Estimated by a model fitted to DFT

| Compound | Space group | System | Method | Remark | Result |
|---|---|---|---|---|---|
| GeO2 | - | diffusing Br interstitials in the +1 charge state, rutile | ML-estimated r2SCAN | - | activation energy for migration 0.62 eV |
| 4H-SiC | - | one Mn atom in an interstitial position paired with a single N interstitial at nearest-neighbour distance | ML-estimated HSE06 | shallow levels aren't counted | ε(+1/0) − E_V 1.88 eV |
| InGaZnO4 | P2/m | Y on Zn's site next to a vacancy of In, an ordered alloy | ML-HSE06 | shallow levels aren't counted | +1/-1 thermodynamic level (from VBM) 1.08 eV |
| rutile TiO2 | P42/mnm | Zn on Ti's site next to a vacancy of O | surrogate HSE06 | - | binding energy (positive if they attract) (Zn_Ti(-2) + v_O(+2) → Zn_Ti–v_O(0)) 0.53 eV |
| polar orthorhombic HfO2 | Pca21 | lutetium in place of one hafnium atom paired with scandium replacing a hafnium atom | estimated HSE06 | - | complex binding energy, Lu_Hf(0) + Sc_Hf(+1) → Lu_Hf–Sc_Hf(+1) 0.85 eV |
| LaAlO3 | R-3c | Ge interstitial carrying total charge 0, rhombohedral | ML-estimated r2SCAN | - | rate-limiting migration barrier 1.09 eV |
| β-Ga2O3 | - | nearest-neighbor pair of Y substituting for Ga and Ta substituting for Ga | surrogate HSE06 | - | defect-pair binding energy for Ta_Ga(+1) + Y_Ga(0) → Ta_Ga–Y_Ga(+1) 0.11 eV |
| cuprite Cu2O | - | one Ta atom in place of a host Cu atom directly beside Ga on the O sublattice | estimated HSE06 | - | binding energy at E_F = mid-gap 1.89 eV |